Surrogate-model predictions

4H-SiC (P6_3mc, hexagonal), complex formed by a substitutional magnesium impurity at the carbon site and a substitutional gallium impurity at the carbon site (Mg_C–Ga_C) / ML-estimated HSE (remark: shallow levels aren't counted) / (2-/-) defect level below the bottom of the conduction band 0.86 eV
ordered Hf0.5Zr0.5O2 (Pc, monoclinic), complex formed by a substitutional phosphorus impurity at the zirconium site and a substitutional aluminum impurity at the zirconium site (P_Zr–Al_Zr), ordered alloy / ML-predicted HSE (remark: shallow levels aren't counted) / (4-/2-) defect level below the bottom of the conduction band 0.51 eV
α-Al2O3 (R-3c), Y on Al's site next to interstitial Ni / estimated HSE (remark: shallow levels aren't counted) / (0/+) defect level below the bottom of the conduction band 3.75 eV
diamond (C), niobium-vacancy complex (V_C–Nb_C) / surrogate HSE (remark: shallow levels aren't counted) / (-/0) defect level below the bottom of the conduction band 2.75 eV
zinc-blende GaAs (F-43m), Ca on Ga's site next to Sr on Ga's site / ML-predicted HSE (remark: shallow levels aren't counted) / (-/0) defect level below the bottom of the conduction band 1.04 eV
rutile (TiO2), complex formed by a substitutional tin impurity at the titanium site and a substitutional magnesium impurity at the titanium site (Sn_Ti–Mg_Ti) / ML-HSE (remark: shallow levels aren't counted) / (2-/0) defect level below the bottom of the conduction band 2.91 eV